Machine-learning estimates for materials that may not exist (not first-principles results)

We ran ML-r2SCAN+rVV10 with HSE06 band edges on monolayer WS2 on Tl(0001) (remark: this method failed a lab check) and found that its n-SBH is 0.3 eV. We ran ML-DFT (r2SCAN) on PtRh2Ru (space group I-4m2) and found that its modulus of elasticity in shear is 164 GPa. We ran ML-r2SCAN+rVV10 on Pt3AgZn3 (space group P4mm) and found that its estimated electronic band gap is 0.0 eV. When Zn2AsPO7 (space group C2/m) is calculated with ML-DFT (r2SCAN), the conduction-band effective mass is 0.4 m0. When Sr2As2S6 (space group P2_1/c) is calculated with ML-DFT (r2SCAN), the ε∞ (r2SCAN) is 4.9. When amorphous Si0.96Na0.04O1.94 is calculated with ML-DFT (r2SCAN) (remark: a learned potential made the glass), the static dielectric constant is 4.0. When RhCoN2 (space group Fm-3m) is calculated with ML-DFT (r2SCAN), the estimated electronic band gap is 0.0 eV. When amorphous Sn0.69In0.18Ge0.13O1.91 is calculated with ML-r2SCAN+rVV10 (remark: a learned potential made the glass), the modulus of elasticity in tension is 118 GPa. We ran ML-DFT (r2SCAN) on the Rh impurity in Cu at T = 550 K and found that its ΔG_seg (bulk → GB) is -0.1 eV. When rhombohedral Bi2Se3(0001) grown on wurtzite-derived Zn2PN3(100) is calculated with ML-r2SCAN+rVV10 (remark: this method failed a lab check), the work of separation per unit area is 0.4 J m-2. We ran ML-r2SCAN+rVV10 on amorphous Al0.45Si0.3B0.25O1.65 (remark: a learned potential made the glass) and found that its energy of formation is -2.9 eV atom⁻¹. We ran ML-DFT (r2SCAN) on PH12C7O8 (space group P4/mbm) and found that its high-frequency relative permittivity is 2.5. We ran ML-r2SCAN+rVV10 on the (10-11) CeTlNaCl6 surface (space group P-31c) and found that its valence band maximum below the vacuum level is 7.1 eV. When cubic FeS2(100) grown on cubic AlAs(110) is calculated with ML-r2SCAN+rVV10 (remark: this method failed a lab check), the work of separation per unit area is 1.0 J m-2. We ran ML-DFT (r2SCAN) on amorphous Si0.54Y0.4La0.06O1.77 (remark: a learned potential made the glass) and found that its ΔEf is -3.3 eV atom⁻¹. We ran ML-DFT-PBEsol on the (211) ZnPd3 surface (space group Pm-3m) and found that its surface formation energy is 1.7 J m-2.